Machine-learning estimates for possibly hypothetical materials:

## InₓGa₁₋ₓP (x = 0.5)/AlₓGa₁₋ₓAs (x = 0.4375) heterojunction grown on GaAs₀.₁₈₇₅P₀.₈₁₂₅(110)
ML-HSE06+SOC results
remark: this method failed a lab check
barrier height for holes going from In₀.₅Ga₀.₅P to Al₀.₄₃₇₅Ga₀.₅₆₂₅As: -0.24 eV

## CsCl-type SrCd
ML-DFT (PBEsol) results
resistivity ρ at 300 K: 17.7 μΩ cm

## bilayer ZnTeSe3
ML-r2SCAN+rVV10 results
remark: this method failed a lab check
interlayer separation energy: 0.322 J/m²

## Nb2W3B2 (space group C2/m), (001) surface
ML-DFT (r2SCAN) results
surface energy σ: 3.46 J/m²